Within ML-r²SCAN+rVV10, orthorhombic Rb<sub>2</sub>NaInBi<sub>2</sub> in No. 72 is found to have a formation energy of -0.51 eV atom⁻¹.